{"formula": "Ta2C (10-10) deposited on NdSe2 (100)", "xc": "ML-r2SCAN+rVV10 with HSE06 band edges", "remark": "this method failed a lab check; 4f levels left out", "barrier height ΦBn [eV]": -0.19}
{"formula": "RuCr2InC", "sg": "P4/mmm", "xc": "ML-r²SCAN", "predicted energy band gap [eV]": 0.00}
{"formula": "amorphous Si61Al21Ca9Se9 oxide", "xc": "ML-r2SCAN with HSE06's shift", "remark": "a learned potential made the glass; this method failed a lab check", "predicted Tauc-plot optical bandgap [eV]": 5.88}
{"formula": "KCaP", "sg": "P63/mmc", "xc": "ML-HSEsol", "predicted energy band gap [eV]": 2.03}
{"formula": "HfTi5C6", "sg": "C2/m", "xc": "ML-r²SCAN", "G [GPa]": 191}
{"formula": "amorphous Al63Zr28Si9 oxide", "xc": "ML-r2SCAN with HSE06's shift", "remark": "a learned potential made the glass; this method failed a lab check", "predicted Tauc-plot optical bandgap [eV]": 5.56}
{"formula": "Os (0001)/antifluorite-structured Li2O (111) stack", "xc": "ML-r2SCAN+rVV10 with HSE06 band edges", "barrier height ΦBn [eV]": 5.40}
{"formula": "AuGa deposited on Si (111)", "xc": "ML-r2SCAN with HSE06 band edges", "remark": "this method failed a lab check", "barrier height ΦBn [eV]": 0.74}
{"formula": "Pd3AgBe2", "sg": "P4/mmm", "xc": "ML-r²SCAN", "remark": "without LO-TO splitting", "top zone-centre optical mode [cm-1]": 471}
{"formula": "YSiBrF4", "sg": "P21/m", "xc": "ML-r²SCAN", "predicted energy band gap [eV]": 2.77}
{"formula": "CuMg2InSe4", "sg": "I-4", "xc": "ML-r2SCAN+rVV10", "predicted energy band gap [eV]": 1.07}
{"formula": "Tl2In4GeSe8", "sg": "P4", "case": "(2 1 0) face, from the bulk band edges", "xc": "ML-HSE", "ionization energy [eV]": 5.73}
{"formula": "AlSbTe glass (atomic ratio Al:Sb:Te = 15:21:64)", "xc": "ML-r2SCAN+rVV10", "remark": "a learned potential made the glass", "Young's modulus of elasticity [GPa]": 21.7}
{"formula": "iron rhodium", "sg": "Pm-3m", "case": "(1 1 0) face", "xc": "ML-r²SCAN", "DFT-r2SCAN H2O adsorption energy [eV]": -0.51}
{"formula": "ordered InGe1.5Si0.5S", "sg": "P3m1", "xc": "ML-r2SCAN+rVV10", "E_f [eV per atom]": -0.30}
{"formula": "C14H19CrNO2S2", "sg": "P-1", "xc": "ML-r2SCAN+rVV10", "electron effective mass m* [m_0]": 11.0}
{"formula": "Ba3H2Si2O6", "sg": "P-3m1", "xc": "ML-r2SCAN+rVV10", "E_f [eV per atom]": -2.72}
{"formula": "C18H18FeN6NaO2S6", "sg": "P-1", "xc": "ML-r2SCAN+rVV10", "G [GPa]": 5.9}
{"formula": "Nd4HfTe4W3O26", "sg": "P63/m", "case": "(11-20) face", "xc": "ML-r²SCAN", "remark": "4f levels left out", "ionization energy [eV]": 6.40}
{"formula": "Zn2Sn3Ta2Te13", "sg": "R3", "xc": "ML-r²SCAN", "electronic part of the relative permittivity at the r²SCAN level": 13.4}
{"formula": "I4/mcm Zr2Ni(211) on R-3c Al2O3(0001)", "xc": "ML-r2SCAN+rVV10", "remark": "this method failed a lab check", "work of interfacial separation [J/m^2]": 2.22}
{"formula": "Si–Y–Ta–Al–O glass (11.8 at.% Si, 10.8 at.% Y, 7 at.% Ta, 5.2 at.% Al and 65.2 at.% O)", "xc": "ML-r²SCAN", "remark": "a learned potential made the glass", "formation energy E_f [eV per atom]": -3.23}
{"formula": "NbFe4Al3", "sg": "P4/mmm", "xc": "ML-r²SCAN", "plasma frequency ωp [eV]": 2.40}
{"formula": "CoPdSe3", "sg": "P-1", "xc": "ML-r²SCAN", "E_f [eV per atom]": -0.26}